## Ba2CaLa2YNi3 (P4/nmm)
ML-r2SCAN+rVV10 results
unscreened plasma energy (minimum over polarisation directions): 1.99 eV

## tetragonal LaMg$_2$Cu$_4$ (I4/mmm)
ML-DFT (r2SCAN) results
unscreened plasma energy (minimum over polarisation directions): 4.42 eV

## hexagonal Co$_4$C$_2$BiSe (P-6m2)
ML-DFT (r2SCAN) results
unscreened plasma energy (minimum over polarisation directions): 1.57 eV

## hexagonal LaZn$_4$Ga (P-6m2)
ML-DFT (r2SCAN) results
unscreened plasma energy (minimum over polarisation directions): 4.20 eV

## monoclinic Y$_3$Ir$_3$Ga (C2/m)
ML-DFT (r2SCAN) results
unscreened plasma energy (minimum over polarisation directions): 1.97 eV

## monoclinic Sr$_{21}$Tl$_5$Cd$_2$Cu$_{14}$Sb$_{28}$ (C2/m)
ML-r2SCAN+rVV10 results
unscreened plasma energy (minimum over polarisation directions): 0.48 eV

## tetragonal Hf$_2$BeSn$_4$Pd$_4$Au$_4$ (P-4m2)
ML-DFT (r2SCAN) results
unscreened plasma energy (minimum over polarisation directions): 2.79 eV

## La3CoSi5 (Cmcm)
ML-DFT (r2SCAN) results
unscreened plasma energy (minimum over polarisation directions): 1.80 eV

## tetragonal LaYScZnRu$_2$ (I-42m)
ML-DFT (r2SCAN) results
unscreened plasma energy (minimum over polarisation directions): 2.73 eV

## hexagonal SrPd$_{10}$Au$_4$O (P-6m2)
ML-DFT (r2SCAN) results
unscreened plasma energy (minimum over polarisation directions): 2.78 eV

## CaRh4P3 (P4/mmm)
ML-DFT (r2SCAN) results
unscreened plasma energy (minimum over polarisation directions): 3.42 eV

## monoclinic La$_{20}$Si$_2$Ge$_3$Bi$_5$Te$_{10}$ (P2$_1$/m)
ML-r2SCAN+rVV10 results
unscreened plasma energy (minimum over polarisation directions): 2.17 eV

## Y2Os3Si5 (Pnnm)
ML-DFT (r2SCAN) results
unscreened plasma energy (minimum over polarisation directions): 1.05 eV

## tetragonal ScPtInGa (P4mm)
ML-DFT (r2SCAN) results
unscreened plasma energy (minimum over polarisation directions): 4.36 eV

## YZrPd (P-62m)
ML-DFT (r2SCAN) results
unscreened plasma energy (minimum over polarisation directions): 2.04 eV

## monoclinic Mg$_3$CuPt$_4$Au$_2$ (C2/m)
ML-DFT (r2SCAN) results
unscreened plasma energy (minimum over polarisation directions): 5.24 eV

## tetragonal Fe$_2$Al$_2$Si$_3$ (P4$_2$)
ML-DFT (r2SCAN) results
unscreened plasma energy (minimum over polarisation directions): 1.30 eV

## Ca2Pd2Ag (C2/c)
ML-DFT (r2SCAN) results
unscreened plasma energy (minimum over polarisation directions): 3.66 eV

## TaCr5C3 (C2/m)
ML-DFT (r2SCAN) results
unscreened plasma energy (minimum over polarisation directions): 1.91 eV

## orthorhombic ScGaAl$_6$ (Cmmm)
ML-DFT (r2SCAN) results
unscreened plasma energy (minimum over polarisation directions): 6.35 eV

## rhombohedral Ba$_{10}$Mn$_2$In$_3$Ga$_3$Te$_2$ (R-3)
ML-DFT (r2SCAN) results
unscreened plasma energy (minimum over polarisation directions): 0.85 eV

## monoclinic Sr$_4$RuIr (C2/c)
ML-DFT (r2SCAN) results
unscreened plasma energy (minimum over polarisation directions): 1.77 eV

## orthorhombic Ti$_3$ClO (Cmcm)
ML-DFT (r2SCAN) results
unscreened plasma energy (minimum over polarisation directions): 2.07 eV

## trigonal BaZr$_6$MnCuSn$_3$Bi (P3m1)
ML-DFT (r2SCAN) results
unscreened plasma energy (minimum over polarisation directions): 0.96 eV

## tetragonal C$_2$Cu$_3$ZnSn$_4$ (P-4m2)
ML-DFT (r2SCAN) results
unscreened plasma energy (minimum over polarisation directions): 2.26 eV

## monoclinic Sr$_2$Cu$_6$As (C2/m)
ML-DFT (r2SCAN) results
unscreened plasma energy (minimum over polarisation directions): 2.86 eV

## Nb2Ru3Hg (P4/mmm)
ML-DFT (r2SCAN) results
unscreened plasma energy (minimum over polarisation directions): 1.37 eV

## orthorhombic HfSc$_4$Zn$_4$Pd (Amm2)
ML-DFT (r2SCAN) results
unscreened plasma energy (minimum over polarisation directions): 2.00 eV

## Cu3TiBi8 (P4/m)
ML-DFT (r2SCAN) results
unscreened plasma energy (minimum over polarisation directions): 3.41 eV

## tetragonal La$_4$Ag$_8$Sn$_2$Pd$_3$Pt$_3$ (P-4m2)
ML-DFT (r2SCAN) results
unscreened plasma energy (minimum over polarisation directions): 2.51 eV

## tetragonal Ba$_2$AuAs$_7$ (P-4m2)
ML-DFT (r2SCAN) results
unscreened plasma energy (minimum over polarisation directions): 1.58 eV

## rhombohedral Ba$_3$ZrNi$_8$ (R3m)
ML-DFT (r2SCAN) results
unscreened plasma energy (minimum over polarisation directions): 1.96 eV